At the ML-r2SCAN level, RbLaP₂O₇ (P2₁/c, no. 14) shows a distance to the next valence band of 0.001 eV.
At the ML-r²SCAN+rVV10 level, K₃SmP₂S₈ (P2₁/c, no. 14) shows a distance to the next valence band of 0.004 eV.
At the ML-r²SCAN+rVV10 level, Rb₃Y₃ZrTe₄Se₉ (R-3m, no. 166) shows a distance to the next valence band of 0.077 eV.
At the ML-r2SCAN level, Ag₇NbS₆ (P1, no. 1) shows a distance to the next valence band of 0.074 eV.
At the ML-r²SCAN+rVV10 level, Rb₇Cd₃Br₁₃ (I4/mcm, no. 140) shows a distance to the next valence band of 0.001 eV.
According to ML-r2SCAN, BaCaIn2F10 (C2221) has a distance to the next valence band of 0.000 eV.
At the ML-r2SCAN level, Sc2MgS4 (Cmc21) shows a distance to the next valence band of 0.050 eV.
At the ML-r²SCAN+rVV10 level, C32H32N2 (P-1) shows a distance to the next valence band of 0.298 eV.
According to ML-r²SCAN+rVV10, C₁₀H₁₀AuF₅N₂ (Ibam, no. 72) has a distance to the next valence band of 0.073 eV.
At the ML-r2SCAN level, La₃Mg₃NbO₁₁ (Pbam, no. 55) shows a distance to the next valence band of 0.002 eV.
At the ML-r²SCAN+rVV10 level, KSbCl₆ (C2/m, no. 12) shows a distance to the next valence band of 0.029 eV.
According to ML-r2SCAN, Bi₄Sn₃O₁₂ (I-43d, no. 220) has a distance to the next valence band of 0.000 eV.